{"formula": "BaBrF (barium fluorobromide)", "sg": "P4/nmm", "xc": "ML-r2SCAN", "⟨ωph⟩ [cm^-1]": 138}
{"formula": "PbNbO3F", "sg": "P2_1/c", "xc": "ML-r2SCAN", "⟨ωph⟩ [cm^-1]": 304}
{"formula": "Hf2TiN4", "sg": "P4_122", "xc": "ML-r2SCAN", "⟨ωph⟩ [cm^-1]": 375}
{"formula": "PbAl2O4 (lead aluminate)", "sg": "Cmcm", "xc": "ML-r2SCAN", "⟨ωph⟩ [cm^-1]": 407}
{"formula": "RhF3 (rhodium trifluoride)", "sg": "R-3c", "xc": "ML-r2SCAN", "⟨ωph⟩ [cm^-1]": 334}
{"formula": "Al7BN8", "sg": "Cm", "xc": "ML-r2SCAN", "⟨ωph⟩ [cm^-1]": 551}
{"formula": "CsGdSeS", "sg": "P6_3mc", "xc": "ML-r2SCAN+rVV10", "⟨ωph⟩ [cm^-1]": 128}
{"formula": "MnCoSi", "sg": "Pnma", "xc": "ML-r2SCAN", "⟨ωph⟩ [cm^-1]": 262}
{"formula": "CaSn8S16", "sg": "P-3m1", "xc": "ML-r2SCAN+rVV10", "⟨ωph⟩ [cm^-1]": 198}
{"formula": "kutnohorite CaMn(CO3)2", "xc": "ML-r2SCAN+U", "⟨ωph⟩ [cm^-1]": 545}
{"formula": "CeTi3O8", "sg": "P2_1", "xc": "ML-r2SCAN", "⟨ωph⟩ [cm^-1]": 364}
{"formula": "RbLiS", "sg": "P4/nmm", "xc": "ML-r2SCAN+rVV10", "⟨ωph⟩ [cm^-1]": 194}
{"formula": "Ca2Fe2Ge", "sg": "C2/c", "xc": "ML-r2SCAN", "⟨ωph⟩ [cm^-1]": 160}
{"formula": "SbRuO3", "sg": "P2_1/c", "xc": "ML-r2SCAN+rVV10", "⟨ωph⟩ [cm^-1]": 343}
{"formula": "Ra3CaTa2O9", "sg": "P-3m1", "xc": "ML-r2SCAN", "⟨ωph⟩ [cm^-1]": 288}
{"formula": "DyNbO4", "sg": "C2/c", "xc": "ML-r2SCAN", "⟨ωph⟩ [cm^-1]": 363}
{"formula": "Ca2FeNbO6", "sg": "P2_1/c", "xc": "ML-r2SCAN+U", "⟨ωph⟩ [cm^-1]": 336}
{"formula": "Zn4B2S6O25", "sg": "P-3", "xc": "ML-r2SCAN", "⟨ωph⟩ [cm^-1]": 539}
{"formula": "Ca2ScPO6", "sg": "Ia-3", "xc": "ML-r2SCAN", "⟨ωph⟩ [cm^-1]": 411}
{"formula": "SbAsS3", "sg": "Pnma", "xc": "ML-r2SCAN+rVV10", "⟨ωph⟩ [cm^-1]": 179}
{"formula": "Rb4Fe2O5", "sg": "P2_1/c", "xc": "ML-r2SCAN+U", "⟨ωph⟩ [cm^-1]": 239}
{"formula": "Ta3Ni2", "sg": "I4/mmm", "xc": "ML-r2SCAN", "⟨ωph⟩ [cm^-1]": 153}
{"formula": "Sr4B6S12Se", "sg": "I-43m", "xc": "ML-r2SCAN", "⟨ωph⟩ [cm^-1]": 329}
{"formula": "Mg2ScN2Br", "sg": "C2/c", "xc": "ML-r2SCAN", "⟨ωph⟩ [cm^-1]": 324}
{"formula": "CaMgHfO4", "sg": "Imma", "xc": "ML-r2SCAN", "⟨ωph⟩ [cm^-1]": 349}
{"formula": "BaCu(SeO3)2", "sg": "C2/c", "xc": "ML-r2SCAN", "⟨ωph⟩ [cm^-1]": 330}
{"formula": "Cu3SbRu3Se6S21", "sg": "C2", "xc": "ML-r2SCAN+rVV10", "⟨ωph⟩ [cm^-1]": 228}
{"formula": "Lu2Hf2N", "sg": "P-3m1", "xc": "ML-r2SCAN", "⟨ωph⟩ [cm^-1]": 172}
{"formula": "BiGa(BO3)2", "sg": "R-3", "xc": "ML-r2SCAN", "⟨ωph⟩ [cm^-1]": 511}
{"formula": "SiNi2GeBi4S12", "sg": "I4/mcm", "xc": "ML-r2SCAN", "⟨ωph⟩ [cm^-1]": 203}
{"formula": "Sr3Zn5Cd2Br20", "sg": "I4_1/a", "xc": "ML-r2SCAN+rVV10", "⟨ωph⟩ [cm^-1]": 110}
{"formula": "ordered Mg0.5Zn0.5O", "sg": "Pna2_1", "xc": "ML-r2SCAN", "⟨ωph⟩ [cm^-1]": 362}